Surrogate-model predictions for possibly hypothetical materials:

Mg$_{2}$Ge(111) [Fm-3m]/SnO$_{2}$(100) [P4$_{2}$/mnm] heterojunction
functional: ML-r2SCAN+rVV10 with HSE06 band edges
VBM of Mg$_{2}$Ge relative to SnO$_{2}$: 3.53 eV

Y$_{2}$O$_{3}$(110) [Ia-3]/ZnSnAs$_{2}$(110) [I-42d] heterojunction
functional: ML-r2SCAN+rVV10 with HSE06 band edges
VBM of Y$_{2}$O$_{3}$ relative to ZnSnAs$_{2}$: -2.82 eV

R-3m RbLuS2(0001) on P63/mmc WSe2(0001)
functional: ML-r2SCAN+rVV10 with HSE06 band edges
VBM of RbLuS$_{2}$ relative to WSe$_{2}$: 0.86 eV

PbSe(100) [Fm-3m]/AgAlSe$_{2}$(101) [I-42d] heterojunction, fit 2
functional: ML-r2SCAN+rVV10 with HSE06 band edges
VBM of PbSe relative to AgAlSe$_{2}$: 0.87 eV

Fd-3m Si(110) on R-3m GaGeTe(0001)
functional: ML-r2SCAN+rVV10 with HSE06 band edges
VBM of Si relative to GaGeTe: -0.33 eV

OsAs$_{2}$(010) [Pnnm]/SiO$_{2}$(100) [I-42d] heterojunction
functional: ML-r2SCAN+rVV10 with HSE06 band edges
VBM of OsAs$_{2}$ relative to SiO$_{2}$: 3.37 eV

F-43m BP(111)A on P4/nmm ThOTe(001)
functional: ML-r2SCAN+rVV10 with HSE06 band edges
VBM of BP relative to ThOTe: -0.08 eV

R-3 ZnPtF6(01-12) on P4/nmm TmOI(001)
functional: ML-r2SCAN+rVV10 with HSE06 band edges
remark: 4f levels left out
VBM of ZnPtF$_{6}$ relative to TmOI: -3.34 eV

SrTiO$_{3}$(110) [Pm-3m]/ZnF$_{2}$(100) [P4$_{2}$/mnm] heterojunction
functional: ML-r2SCAN+rVV10 with HSE06 band edges
VBM of SrTiO$_{3}$ relative to ZnF$_{2}$: 2.25 eV

RbDyS$_{2}$(11-20) [R-3m]/BiTaO$_{4}$(010) [Pnna] heterojunction
functional: ML-r2SCAN+rVV10 with HSE06 band edges
remark: 4f levels left out
VBM of RbDyS$_{2}$ relative to BiTaO$_{4}$: 1.30 eV

CaF$_{2}$(111) [Fm-3m]/Ge(111) [Fd-3m] heterojunction, fit 3
functional: ML-r2SCAN+rVV10 with HSE06 band edges
VBM of CaF$_{2}$ relative to Ge: -5.62 eV

P63mc InN(11-20) on Fd-3m Ge(100), fit 4
functional: ML-r2SCAN+rVV10 with HSE06 band edges
VBM of InN relative to Ge: -1.43 eV

SrMg$_{2}$Sb$_{2}$(0001) [P-3m1]/Ba$_{3}$In$_{2}$O$_{6}$(001) [I4/mmm] heterojunction
functional: ML-r2SCAN+rVV10 with HSE06 band edges
VBM of SrMg$_{2}$Sb$_{2}$ relative to Ba$_{3}$In$_{2}$O$_{6}$: 2.33 eV

ZnPdF$_{6}$(01-12) [R-3]/AlP(100) [F-43m] heterojunction
functional: ML-r2SCAN+rVV10 with HSE06 band edges
VBM of ZnPdF$_{6}$ relative to AlP: -2.45 eV

HfS$_{3}$(001) [P2$_{1}$/m]/ZnS(110) [F-43m] heterojunction
functional: ML-r2SCAN+rVV10 with HSE06 band edges
VBM of HfS$_{3}$ relative to ZnS: -0.05 eV

KN$_{3}$(001) [I4/mcm]/CdS(10-10) [P6$_{3}$mc] heterojunction
functional: ML-r2SCAN+rVV10 with HSE06 band edges
VBM of KN$_{3}$ relative to CdS: -0.46 eV

P63mc ZnO(10-10) on Pnna BiNbO4(100)
functional: ML-r2SCAN+rVV10 with HSE06 band edges
VBM of ZnO relative to BiNbO$_{4}$: 0.53 eV

GeO$_{2}$(100) [P4$_{2}$/mnm]/GaN(110) [F-43m] heterojunction
functional: ML-r2SCAN+rVV10 with HSE06 band edges
VBM of GeO$_{2}$ relative to GaN: -1.65 eV

NdOBr(001) [P4/nmm]/PbF$_{4}$(001) [I4/mmm] heterojunction
functional: ML-r2SCAN+rVV10 with HSE06 band edges
remark: 4f levels left out
VBM of NdOBr relative to PbF$_{4}$: 3.43 eV

SrMg$_{2}$Bi$_{2}$(0001) [P-3m1]/ZnSnF$_{6}$(01-12) [R-3] heterojunction
functional: ML-r2SCAN+rVV10 with HSE06 band edges
VBM of SrMg$_{2}$Bi$_{2}$ relative to ZnSnF$_{6}$: 6.41 eV

I4/mmm Ba4As2O(001) on I41/a SrWO4(101)
functional: ML-r2SCAN+rVV10 with HSE06 band edges
VBM of Ba$_{4}$As$_{2}$O relative to SrWO$_{4}$: 4.30 eV

LiAlSi(100) [F-43m]/GeO$_{2}$(110) [P4$_{2}$/mnm] heterojunction
functional: ML-r2SCAN+rVV10 with HSE06 band edges
VBM of LiAlSi relative to GeO$_{2}$: 3.53 eV

BaSiO$_{3}$(001) [P2$_{1}$2$_{1}$2$_{1}$]/SrY$_{2}$O$_{4}$(100) [Pnma] heterojunction
functional: ML-r2SCAN+rVV10 with HSE06 band edges
VBM of BaSiO$_{3}$ relative to SrY$_{2}$O$_{4}$: -1.12 eV

Imm2 SrSi6N8(110) on P21 Te2O5(10-1), fit 4
functional: ML-r2SCAN+rVV10 with HSE06 band edges
VBM of SrSi$_{6}$N$_{8}$ relative to Te$_{2}$O$_{5}$: 1.19 eV

NaBr(100) [Fm-3m]/CuAlTe$_{2}$(110) [I-42d] heterojunction
functional: ML-r2SCAN+rVV10 with HSE06 band edges
VBM of NaBr relative to CuAlTe$_{2}$: -2.96 eV

Sr$_{2}$TiO$_{4}$(001) [I4/mmm]/AgInO$_{2}$(01-12) [R-3m] heterojunction
functional: ML-r2SCAN+rVV10 with HSE06 band edges
VBM of Sr$_{2}$TiO$_{4}$ relative to AgInO$_{2}$: -0.49 eV

SiB$_{3}$(110) [Imma]/MoO$_{3}$(100) [Pnma] heterojunction
functional: ML-r2SCAN+rVV10 with HSE06 band edges
VBM of SiB$_{3}$ relative to MoO$_{3}$: 2.04 eV

P-3m1 MgBr2(0001) on R-3c Al2O3(01-12)
functional: ML-r2SCAN+rVV10 with HSE06 band edges
VBM of MgBr$_{2}$ relative to Al$_{2}$O$_{3}$: 0.08 eV

Fm-3m MgO(100) on P63/mmc BaAgP(10-10)
functional: ML-r2SCAN+rVV10 with HSE06 band edges
VBM of MgO relative to BaAgP: -3.18 eV

P63cm YInO3(10-10) on Pnma YCuS2(100)
functional: ML-r2SCAN+rVV10 with HSE06 band edges
VBM of YInO$_{3}$ relative to YCuS$_{2}$: -2.21 eV

FeP$_{2}$(010) [Pnnm]/BaAl$_{2}$O$_{4}$(10-10) [P6$_{3}$22] heterojunction
functional: ML-r2SCAN+rVV10 with HSE06 band edges
VBM of FeP$_{2}$ relative to BaAl$_{2}$O$_{4}$: 2.28 eV

Bi$_{2}$Se$_{3}$O$_{10}$(110) [C2/c]/MgSb$_{2}$O$_{6}$(001) [P4$_{2}$/mnm] heterojunction, fit 2
functional: ML-r2SCAN+rVV10 with HSE06 band edges
VBM of Bi$_{2}$Se$_{3}$O$_{10}$ relative to MgSb$_{2}$O$_{6}$: -0.38 eV